However they are worded, all statements below give machine-learned estimates of the named method's results, not calculations or measurements. Some random noise has been added.

ML-HSE06 association energy (energy released on pairing, with all species neutral) for a pair of adjacent defects in ZrO2 (P21/c) comprising Cl occupying one O site and the S interstitial: about 3.4 eV.
ML-r2SCAN puts the segregation energy (negative when the best interface site is more stable than a site inside the semiconductor) for the Mo3Si/Si(110) interface with a single Bi atom replacing Si (remark: an idealized interface) at -1.2 eV.
Question: For a pair of adjacent defects in SiGe (F-43m) comprising the vanadium interstitial and substitutional Cu on the Ge site, what is the pairing energy (isolated neutral defects minus neutral pair, positive if bound) in ML-HSE06? Answer: 2.17 eV.
The ML-HSE06 value of the pair binding strength (energy by which the neutral pair lies below its separate neutral constituents) for a complex of interstitial Pt and interstitial Au at nearest-neighbour separation in MgO (Fm-3m) is 4.5 eV.
Here the interstitial binding energy (relative to the existing neutral cluster and a distant neutral interstitial, positive if bound) for an interstitial Fe atom added to the vacancy-dopant cluster PV in Ge is given by ML-HSE06 as 4.02 eV.
Here the pair binding energy for N occupying one O site adjacent to one S atom in an interstitial position in rock-salt MgO (remark: all defects neutral) is given by ML-HSE06 as about 0.6 eV.
With exchange and correlation described by ML-r2SCAN, the work of separation (relaxed, with the impurity staying on whichever surface gives the lower energy) for the interface between NiAl(110) and tungsten carbide-type MoC(10-10) containing C at an areal density of 5.4 nm^-2 (remark: not checked against measurements) is 1.60 J/m2.
